These calculated values have been blurred a little, so none is exact.

The value we adopt for the approximate r2SCAN meta-GGA upper bound on the migration barrier (in all three dimensions) of N migration by the interstitial mechanism in SiC (P63mc, 4H, charge 0, unpaired electrons: 1) is 3.0 eV.
Property: upper bound on the migration barrier (in all three dimensions); system: Mo diffusing interstitially in corundum Al₂O₃ (R3̄c, rhombohedral, doubly positive, unpaired electrons: 2) (remark: 1 of the search's elastic bands or relaxations gave no result, which could hide a lower path); approximate r2SCAN meta-GGA value: about 3.9 eV.
For reference, the approximate r2SCAN meta-GGA upper bound on the migration barrier (within the (0 0 1) plane) for Sc migration by the vacancy mechanism in Ga2O3 (C2/m, β-phase, on Ga's site, paired with a vacancy of Ga, charge -3) (remark: r2SCAN's barrier changed by -0.47 eV from the smaller supercell to the larger, so it may not be converged in the cell's size) is 2.8 eV.
Evaluating the upper bound on the migration barrier (in all three dimensions) for Y-vacancy-assisted migration of Y-site Be in rhombohedral FOY (R3̄m, rhombohedral, net charge -4) (remark: The guest and the vacancy have formal charges of one sign, so they may repel, and be kept together only by the definition; The lowest form's or the saddle's largest moves, in the smaller cell and then in HSE06, add up to over 0.8 Å, so HSE06's value is less sure) with approximate r2SCAN meta-GGA gives 3.18 eV.
The approximate r2SCAN meta-GGA value of the upper bound on the migration barrier (in all three dimensions) for K diffusing interstitially in α-quartz GeO₂ (P3₁21, trigonal, singly positive) is 0.77 eV.
Next is C diffusing interstitially in ordered zinc-blende As₂GaIn (P4̄m2, tetragonal, doubly positive), where approximate r2SCAN meta-GGA puts the upper bound on the migration barrier (in all three dimensions) at 1.45 eV.
We consider Cl migration by the interstitial mechanism in SnO (P4/nmm, tetragonal, charge -1), for which the approximate r2SCAN meta-GGA upper bound on the migration barrier (in all three dimensions) is 1.05 eV.
With approximate r2SCAN meta-GGA, the upper bound on the migration barrier (within the (0 1 0) plane) for Ta diffusing interstitially in polar orthorhombic HfO₂ (Pca2₁, orthorhombic, doubly positive, unpaired electrons: 1) (remark: r2SCAN's barrier changed by +0.33 eV from the smaller supercell to the larger, so it may not be converged in the cell's size) is about 2.22 eV.
Density functional theory with approximate r2SCAN meta-GGA puts the upper bound on the migration barrier (in all three dimensions) for Fe diffusing interstitially in zircon-type HfO₄Si (I4₁/amd, tetragonal, triply positive, unpaired electrons: 5) at 2.07 eV.
If approximate r2SCAN meta-GGA is used for Mo migration by the interstitial mechanism in GeO2 (P3121, α-quartz, charge +2, unpaired electrons: 2), the resulting upper bound on the migration barrier (in all three dimensions) is 2.12 eV.
For a system consisting of vanadium migration by the interstitial mechanism in HfO2 (P21/c, monoclinic, charge +2, unpaired electrons: 3), the approximate r2SCAN meta-GGA upper bound on the migration barrier (in all three dimensions) is about 3.15 eV.
